Compound; Method; Remark; Valence offset (film less substrate) [eV]
hexagonal TlInS2(0001) covered by half-Heusler YNiSb(100); ML-r²SCAN+rVV10 with HSE06 band edges; -; 1.0
tetragonal Ga2AsP(100) [zincblende (110)] covered by SiO2(101) (P4_12_12), coincidence cell 2; ML-r²SCAN+rVV10 with HSE06 band edges; -; -3.6
rhombohedral Bi4Te3(10-14) covered by orthorhombic FeP2(010); ML-r²SCAN+rVV10 with HSE06 band edges; -; -1.2
tetragonal SrHCl(001) covered by δ-ZnCl2(010); ML-r²SCAN+rVV10 with HSE06 band edges; -; -1.4
tetragonal Sr4As2O(001) covered by tetragonal CdSnAs2(110); ML-r²SCAN+rVV10 with HSE06 band edges; -; 0.2
RbNbO3(010) (Amm2) covered by perovskite KTaO3(110); ML-r²SCAN+rVV10 with HSE06 band edges; -; 0.1
4H SiC(11-20) covered by tetragonal NiF2(110); ML-r²SCAN+rVV10 with HSE06 band edges; -; -2.0
cubic BaSnO3(110) covered by cubic CaF2(110); ML-r²SCAN+rVV10 with HSE06 band edges; -; -2.7
monoclinic Lu2WO6(101) covered by hexagonal WSe2(0001); ML-r²SCAN+rVV10 with HSE06 band edges; -; 2.9
hexagonal NaI(10-10) covered by cubic RbCl(110); ML-r²SCAN+rVV10 with HSE06 band edges; -; -1.4
rhombohedral B6P(01-12) covered by orthorhombic SnS(100); ML-r²SCAN+rVV10 with HSE06 band edges; -; 1.0
P3121 AlPO4(0001) on I41/amd CaCrO4(100); ML-r²SCAN+rVV10 with HSE06 band edges; -; 0.1
tetragonal LaOCl(001) covered by rock-salt LiF(100); ML-r²SCAN+rVV10 with HSE06 band edges; -; -1.5
tetragonal CuGaS2(110) covered by tetragonal FeGa3(101); ML-r²SCAN+rVV10 with HSE06 band edges; -; 0.5
P63mc InN(11-20) on P4/nmm LaSF(101), fit 2; ML-r²SCAN+rVV10 with HSE06 band edges; -; 0.4
Fm-3m SrCl2(110) on P42/nmc HfO2(101); ML-r²SCAN+rVV10 with HSE06 band edges; -; 0.0
cubic Y3Al5O12(110) covered by cubic AlP(110); ML-r²SCAN+rVV10 with HSE06 band edges; -; 2.9
I-42m Ag2ZnSnS4(110) on Pnma Ca2Si(001); ML-r²SCAN+rVV10 with HSE06 band edges; -; -1.1
tetragonal ZrO2(001) covered by hexagonal InN(11-20); ML-r²SCAN+rVV10 with HSE06 band edges; -; 2.1
R-3m KLaO2(10-14) on Cm AlGa3N4(010) [wurtzite (11-20)]; ML-r²SCAN+rVV10 with HSE06 band edges; -; -1.5
monoclinic ScNbO4(010) covered by tetragonal SrHCl(001), coincidence cell 2; ML-r²SCAN+rVV10 with HSE06 band edges; -; 1.2
cubic KBr(100) covered by orthorhombic SrCaSn(101), coincidence cell 2; ML-r²SCAN+rVV10 with HSE06 band edges; -; 4.5
Fm-3m RbBr(110) on Pna21 CdP2(110), fit 3; ML-r²SCAN+rVV10 with HSE06 band edges; -; -2.6
rhombohedral Ba2PCl(10-14) covered by cubic TiPtGe(100); ML-r²SCAN+rVV10 with HSE06 band edges; -; 1.0
F-43m ZnSe(100) on Fm-3m CaF2(111); ML-r²SCAN+rVV10 with HSE06 band edges; -; 4.9
P-3m1 SrMg2Bi2(10-11) on Fm-3m Li2S(110); ML-r²SCAN+rVV10 with HSE06 band edges; -; 3.0
orthorhombic YF3(010) covered by orthorhombic AlInN2(110) [wurtzite (10-10)]; ML-r²SCAN+rVV10 with HSE06 band edges; -; 4.8
monoclinic HfZrO4(10-2) [ferroelectric hafnia (210)] covered by orthorhombic Sr2Ge(001), coincidence cell 2; ML-r²SCAN+rVV10 with HSE06 band edges; -; 4.5
PbFCl-type NdSF(001) covered by orthorhombic Ba2ZnSb2(010); ML-r²SCAN+rVV10 with HSE06 band edges; 4f levels left out; 2.4
Pm-3m K3OI(110) on P-4m2 Si3Ge(110) [diamond structure (100)]; ML-r²SCAN+rVV10 with HSE06 band edges; -; -0.7
tetragonal HfO2(001) covered by rhombohedral RbYS2(11-20), coincidence cell 2; ML-r²SCAN+rVV10 with HSE06 band edges; -; 2.7
rhombohedral KPrO2(0001) covered by rhombohedral KYS2(10-14); ML-r²SCAN+rVV10 with HSE06 band edges; 4f levels left out; -1.9